# Machine-learning estimates

P₃H₂₇C₂₃O₇ [P2₁/m, monoclinic]
functional: ML-r2SCAN+rVV10
E(VB) − E(VB−1): 0.007 eV

Yb3V4Ga3Co5O24 [Pmn21]
functional: ML-r2SCAN+U and HSE06
electronic polarizability: 51.8 Å³ per formula unit

H₈C₆O [P4₂/mcm, tetragonal]
functional: ML-r2SCAN shifted to the HSE06 gap
ideal PCE at 0.5 μm absorber thickness (direct transitions only): 0.0 %

La4PdAu3 [Pmm2]
functional: ML-r2SCAN meta-GGA
Debye temperature θ_D: 139 K